Read every value below as a machine-learned estimate of what the stated method would give, not as a calculation or measurement. Some random noise has been added.

Q: What is the ML-predicted DFT-r2SCAN interface segregation energy (lowest-energy interface site minus semiconductor bulk site) for MoAl$_5$ on Ge(111) with one Zn atom in an interstitial position at the interface (remark: an idealized interface)? A: -1.85 eV.
Here the interface segregation energy (referenced to the dopant inside the semiconductor, negative if the best interface site attracts it) for one Na atom in an interstitial position located at the SiGe(100)/Pd$_3$Sn boundary (remark: an idealized interface) is given by ML-predicted DFT-r2SCAN as -1.0 eV.
Within the ML-predicted DFT-HSE06 approximation, the pair binding energy for neutral defects (positive means attraction) for the (Re_Si + F_C) complex in 3C-SiC (F-43m, no. 216) takes the value 2.6 eV.
Our ML-predicted DFT-r2SCAN estimate of the segregation energy (best interface site versus semiconductor bulk, negative values favour pile-up) for the Ti$_{0.8}$B$_{0.2}$O$_{1.63}$N$_{0.18}$/SiGe(100) heterointerface hosting one vanadium atom in an interstitial position (remark: an idealized interface; a learned potential made the glass) is -2.15 eV.
For the P3SbV complex in α-germanium (remark: all defects neutral), the overall binding energy expected from ML-predicted DFT-HSE06 is 5.83 eV.
Q: What is the ML-predicted DFT-HSE06 incremental binding energy (separate cluster and interstitial minus the combined complex, all neutral) for the defect in diamond-cubic Ge (Fd-3m) made by adding an interstitial Co atom to the AsV cluster? A: 3.39 eV.
With ML-predicted DFT-HSE06, the complex binding energy (neutral pair from neutral constituents, positive = bound) for Nb on Cu's site next to interstitial Pd in Cu2O (Pn-3m) is about 3.0 eV.
System: one Mo atom in an interstitial position located at the SiGe(110)/LaGe boundary (remark: an idealized interface); functional: ML-predicted DFT-r2SCAN; segregation energy (dopant energy at the best interface site minus that inside the semiconductor): about -1.36 eV.
Entry for the Er/Si(100) interface with Ge occupying one Si site (remark: an idealized interface): ML-predicted DFT-r2SCAN bulk-to-interface segregation energy = 0.09 eV.
This section concerns C on Ge's site next to interstitial O in diamond-cubic Ge (Fd-3m), whose binding energy of the complex (positive = bound) for neutral pair from neutral constituents in ML-predicted DFT-HSE06 is 0.4 eV.
The relaxed separation energy per unit area that ML-predicted DFT-r2SCAN assigns to Mo(110) deposited over an amount of F equivalent to 0.86 ML on HfO$_2$(111) (baddeleyite structure) (remark: not checked against measurements) is about 0.4 J/m2.
The entry for a W–Sn defect pair (W_Si–Sn_Si) in zinc-blende Si0.5Ge0.5 (F-43m, chemically ordered alloy) records the ML-predicted DFT-HSE06 binding energy (positive if they attract) (between neutral defects) as 0.3 eV.
The segregation energy per atom (most stable interface position minus a position inside the semiconductor) that ML-predicted DFT-r2SCAN assigns to the Cr_i defect sitting between the CoSi film and the Si(110) surface (remark: an idealized interface) is -2.3 eV.
Estimated relaxed work of adhesion for the Au(001)/ZnF$_2$(110) (rutile structure) stack with 9.7 atoms of O per square nanometre between the layers (remark: this method failed a lab check: a work of adhesion's change between two substrates) (ML-predicted r²SCAN+rVV10): about 0.59 J/m2.
What does ML-predicted DFT-HSE06 give for the binding energy of the added interstitial of an extra W atom between lattice sites held at a complex of one vacancy and four B on adjoining lattice sites in diamond cubic silicon (Fd-3m) (remark: all defects neutral)? 3.9 eV.
With the ML-predicted DFT-HSE06 functional, the binding energy Eb for neutral defects (positive means attraction) for Sn on Si's site next to interstitial Hf in 4H-SiC (P63mc) works out to about 0.4 eV.
